compound & theory & remark & interfacial work of separation [J/m^2] \\
\hline
monoclinic Ga2O3(100)/NaRhO2(10-14) & ML-r²SCAN+rVV10 & this method failed a lab check & 2.18 \\
ZrSe3(101)/SiC(110) [F-43m] & ML-r²SCAN+rVV10 & this method failed a lab check & 1.13 \\
Ga7Te10(01-12)/KTbS2(10-14), fit 2 & ML-r²SCAN+rVV10 & this method failed a lab check & 0.46 \\
Cs2PtCl6(111)/rhombohedral CuAlO2(01-12) & ML-r²SCAN+rVV10 & this method failed a lab check & 0.36 \\
NbRh3(110)/V2AlC(0001) & ML-r²SCAN+rVV10 & this method failed a lab check & 5.18 \\
P2/c YTaO4(001) on Fm-3m SnF3(100), fit 2 & ML-r²SCAN+rVV10 & this method failed a lab check & 0.93 \\
Ta2Te3(20-1)/Cu(111), fit 4 & ML-r²SCAN+rVV10 & this method failed a lab check & 1.09 \\
V8N(100)/Pd4S(100) & ML-r²SCAN+rVV10 & this method failed a lab check & 5.37 \\
LaCu2(10-11)/Ca3GeO(121) & ML-r²SCAN+rVV10 & this method failed a lab check & 1.25 \\
I4/mmm Ba2ZrS4(001) on P63/mmc MoSe2(0001) & ML-r²SCAN+rVV10 & this method failed a lab check & 0.35 \\
InAs(111)A/Ta3B2(110) & ML-r²SCAN+rVV10 & this method failed a lab check & 3.19 \\
Fm-3m Ag(111) on R-3m NaErS2(10-14) & ML-r²SCAN+rVV10 & this method failed a lab check & 0.77 \\
ZnIn2Se4(100)/ZnO(11-20) & ML-r²SCAN+rVV10 & this method failed a lab check & 0.39 \\
MnO(100)/Si(111), fit 2 & ML-r²SCAN+rVV10 & this method failed a lab check & 1.63 \\
AlGaN2(010) [wurtzite (10-10)]/NdNbO4(22-1), fit 2 & ML-r²SCAN+rVV10 & this method failed a lab check & 1.76 \\
LuMg(110)/Sb2Se3(100) & ML-r²SCAN+rVV10 & this method failed a lab check & 2.65 \\
PdF4(100)/Bi4Ge3O12(110) & ML-r²SCAN+rVV10 & this method failed a lab check & 1.04 \\
V5Si3(110)/Bi2Te3(0001) & ML-r²SCAN+rVV10 & this method failed a lab check & 2.03 \\
YP(100)/AgCd2GaS4(100) & ML-r²SCAN+rVV10 & this method failed a lab check & 0.78 \\
CaTe(100)/AlInAs2(100) [zincblende (110)] & ML-r²SCAN+rVV10 & this method failed a lab check & 0.41 \\
Sr3SnO(110)/Ag2BaGeS4(100) & ML-r²SCAN+rVV10 & this method failed a lab check & 0.98 \\
Li(111)/GdAlO3(100), fit 2 & ML-r²SCAN+rVV10 & this method failed a lab check & 1.36 \\
ZrSe3(001)/InSb(110) & ML-r²SCAN+rVV10 & this method failed a lab check & 0.23 \\
AgTaF6(001)/In2Si2O7(010) & ML-r²SCAN+rVV10 & this method failed a lab check & 1.22 \\
Rb2PtC2(10-10)/ZnSiO3(100) & ML-r²SCAN+rVV10 & this method failed a lab check & 1.21 \\
InP(110)/Ga2AsP(001) [zincblende (100)] & ML-r²SCAN+rVV10 & this method failed a lab check & 1.13 \\
Bi2O2Te(101)/BaIn2O4(0001) [P6322] & ML-r²SCAN+rVV10 & this method failed a lab check & 1.10 \\
Immm K2PtS2(001) on I4/mmm Ca4As2O(001) & ML-r²SCAN+rVV10 & this method failed a lab check & 0.61 \\
InP(110)/AgInSe2(101) & ML-r²SCAN+rVV10 & this method failed a lab check & 0.71 \\
Fm-3m SrO(100) on P21/c La2SiO5(10-1) & ML-r²SCAN+rVV10 & this method failed a lab check & 0.82 \\
K2SiF6(111)/InP(110) & ML-r²SCAN+rVV10 & this method failed a lab check & 0.18 \\
R32 Ga7Te10(01-12) on P31c Ge3N4(10-10) & ML-r²SCAN+rVV10 & this method failed a lab check & 1.37 \\